Machine-learning estimates, not calculations

estimated HSE06 run on monoclinic hafnium oxide (space group #14), pair made of a vacancy on the oxygen sublattice and interstitial copper finished: complex binding energy for V_O^- + Cu_i^- -> (V_O–Cu_i)^2- (energy cost of separating the pair) = 1.42 eV
surrogate HSE06 run on wurtzite ZnO (space group P63mc), Y on Zn's site next to interstitial Ni finished: complex binding energy for Y_Zn^+ + Ni_i^2+ -> (Y_Zn–Ni_i)^3+ (energy cost of separating the pair) = -1.07 eV
estimated HSE06 run on tetragonal germanium dioxide, pair made of interstitial chromium and interstitial nitrogen finished: complex binding energy for Cr_i^+ + N_i^0 -> (Cr_i–N_i)^+ (energy cost of separating the pair) = 2.23 eV
ML-HSE06 run on α-Al2O3 (space group R-3c), K on Al's site next to Si on Al's site finished: complex binding energy for neutral pair from neutral constituents (energy cost of separating the pair) = 7 eV
ML-HSE06 run on 4H-silicon carbide (space group #186), pair made of a substitutional fluorine impurity at the carbon site and a substitutional fluorine impurity at the carbon site finished: complex binding energy for F_C^+ + F_C^3+ -> (F_C–F_C)^4+ (energy cost of separating the pair) = 0.11 eV
ML-HSE06 run on Si (silicon), pair made of a boron substitutional and a palladium substitutional finished: complex binding energy for B_Si^- + Pd_Si^2+ -> (B_Si–Pd_Si)^+ (energy cost of separating the pair) = 0.71 eV
ML-predicted HSE06 run on HfZrO4 (HZO) (space group #7), pair made of a substitutional strontium impurity at the hafnium site and a substitutional zinc impurity at the zirconium site, alloy with ordered site occupancy finished: complex binding energy for EF = Ev + Eg/2 (energy cost of separating the pair) = -0.33 eV
estimated HSE06 run on anatase titanium dioxide, pair made of a substitutional fluorine impurity at the oxygen site and a substitutional zinc impurity at the titanium site finished: complex binding energy for F_O^+ + Zn_Ti^+ -> (F_O–Zn_Ti)^2+ (energy cost of separating the pair) = 0.24 eV
ML-estimated HSE06 run on α-quartz silica (space group #154), pair made of a substitutional germanium impurity at the silicon site and a substitutional scandium impurity at the silicon site finished: complex binding energy for neutral pair from neutral constituents (energy cost of separating the pair) = 0.11 eV
surrogate HSE06 run on monoclinic ZrO2 (space group P21/c), Si on O's site next to Sn on Zr's site finished: complex binding energy for EF = Ev + Eg/2 (energy cost of separating the pair) = 1.2 eV
ML-HSE06 run on beta-silicon nitride (space group #176), pair made of a substitutional calcium impurity at the silicon site and a substitutional zinc impurity at the silicon site finished: complex binding energy for Ca_Si^0 + Zn_Si^- -> (Ca_Si–Zn_Si)^- (energy cost of separating the pair) = 0.94 eV